| Crystal | Symmetry | Theory | Result |
|---|---|---|---|
| Y2ZrPt3 | P-3m1 | ML-r²SCAN | Poisson coefficient 0.381 |
| SrSbAuTe3 | P21/m | ML-r2SCAN+rVV10 | predicted SOC-corrected minimum direct gap 0.51 eV |